Predictions of a model fitted to DFT for known or invented materials (not calculations):

With ML-DFT (r2SCAN), we obtain for SrCu₂Cd₂ [C2/m, no. 12] a maximum magnetic moment on an individual atom of 0.105 μ_B.
Calculations on Cu₂MgO₄ [P2/m, no. 10] with ML-r2SCAN+U+rVV10 yield a maximum magnetic moment on an individual atom of 0.75 μ_B.
With ML-DFT (r2SCAN), we obtain for Rb₂ReTe₄ [I4/mmm, no. 139] a maximum magnetic moment on an individual atom of 0.64 μ_B.
With ML-DFT (r2SCAN), we obtain for Mn₆TiRu [Cmmm, no. 65] a maximum magnetic moment on an individual atom of 3.73 μ_B.